# ML estimates for known or invented materials

With ML-r2SCAN+rVV10 with HSE06 band edges, we obtain for Pnma PrScO3(100) on F-43m CdS(110) (remark: 4f levels left out) a VBO (film relative to the substrate) of -1.14 eV.

Calculations on amorphous SnWAsTe (atomic ratio Sn:W:As:Te = 12:8:29:51) with ML-r2SCAN+rVV10 (remark: a learned potential made the glass) yield a Young's modulus of elasticity of 24.3 GPa.